Surrogate-model predictions

{"compound": "alpha-GaN", "system": "nitrogen–gallium complex (N_i–Ga_i)", "method": "ML-hybrid DFT (HSE06)", "remark": "shallow levels aren't counted", "E(+2/0) - E_VBM [eV]": 2.44}
{"compound": "cubic Y2O3", "space_group": "Ia-3", "system": "Mo on Y's site next to interstitial N", "method": "ML-estimated hybrid DFT (HSE06)", "remark": "shallow levels aren't counted", "E(−1/−2) - E_VBM [eV]": 4.15}
{"compound": "β-Ga2O3", "space_group": "C2/m", "system": "Cl on O's site next to interstitial F", "method": "ML-hybrid DFT (HSE06)", "remark": "shallow levels aren't counted", "E(+2/+1) - E_VBM [eV]": 0.34}
{"compound": "ZrHfO4", "space_group": "Pc", "system": "strontium–aluminum complex (Sr_Zr–Al_Zr), an ordered alloy", "method": "estimated hybrid DFT (HSE06)", "remark": "shallow levels aren't counted", "E(0/−1) - E_VBM [eV]": 1.01}